| formula | space group | theory | interband contribution to ε$_{2}$ at 3 eV |
|---|---|---|---|
| Ga$_{6}$MoTi$_{8}$W$_{3}$ | P4/m | ML-r²SCAN | 18.9 |
| Pb$_{4}$S$_{6}$Si$_{3}$Te$_{3}$Zr$_{3}$ | P4/mmm | ML-r²SCAN | 15.1 |
| Al$_{2}$Ca$_{2}$Cu | C2/c | ML-r²SCAN | 7.77 |
| Al$_{12}$Au$_{9}$La$_{2}$Pd$_{3}$Y$_{4}$ | Immm | ML-r²SCAN | 11.2 |
| FeGa$_{4}$Ge$_{2}$La | P4/mmm | ML-r²SCAN | 20.6 |
| NiPd$_{10}$Sr$_{3}$ | Pmmm | ML-r²SCAN | 10.1 |
| IPmSc$_{2}$ | P4/mmm | ML-r²SCAN | 9.1 |
| Ag$_{4}$AuZn$_{5}$ | P4/mmm | ML-r²SCAN | 10.2 |
| Au$_{11}$InPt | R3 | ML-r²SCAN | 8.5 |
| O$_{5}$Zr$_{8}$ | R$\bar{3}$m | ML-r²SCAN | 12.1 |
| Al$_{13}$Ge$_{3}$ | Pm$\bar{3}$m | ML-r²SCAN | 9.0 |
| Al$_{9}$Ho$_{6}$Pd$_{7}$Ru | Amm2 | ML-r²SCAN | 11.4 |
| TbRh3B | Pm-3m | ML-r²SCAN | 16.5 |
| Cr$_{10}$Ga$_{3}$Mn$_{2}$Y$_{2}$Zn | Pmm2 | ML-r²SCAN | 16.9 |
| Al$_{2}$Ni$_{7}$Yb | I4/mmm | ML-r²SCAN | 11.4 |
| BiPt$_{2}$Sn | P$\bar{6}$m2 | ML-r²SCAN | 10.7 |
| In3Ga2Sn3Ru2Au2 | Cmmm | ML-r²SCAN | 19.8 |
| MgPSn | P4/nmm | ML-r²SCAN | 9.0 |
| IrNi$_{2}$Pd$_{2}$RhW$_{2}$ | P1 | ML-r²SCAN | 25.0 |
| CoGaNiSc$_{2}$ | Imm2 | ML-r²SCAN | 14.8 |
| Al$_{4}$AuGaO | Cmcm | ML-r²SCAN | 21.2 |
| Cu$_{3}$P$_{2}$V | P2$_{1}$/m | ML-r2SCAN+rVV10 | 15.3 |
| Mg$_{2}$NiPdZn$_{4}$ | Cmc2$_{1}$ | ML-r²SCAN | 11.9 |
| Rh2ZnIn5 | P42/m | ML-r²SCAN | 18.3 |